Surrogate-model predictions

1. Ni3P(110) grown on ScPtSb(110): ML-r2SCAN+rVV10 (remark: this method failed a lab check: work of separation) work of interfacial separation 2.18 J/m2
2. I4/mcm Ta2Ni(211) on Fd-3m Mg2GeO4(111): ML-r2SCAN+rVV10 (remark: this method failed a lab check: work of separation) work of interfacial separation 2.89 J/m2
3. TaN(10-11) (P-6m2) grown on InGaP2(112) [zincblende (110)]: ML-r2SCAN+rVV10 (remark: this method failed a lab check: work of separation) work of interfacial separation 2.8 J/m2
4. Pt3Sn(111) deposited on ThO2(110): ML-r2SCAN+rVV10 (remark: this method failed a lab check: a work of adhesion's change between two substrates) work of separation (WoS) 1.13 J/m2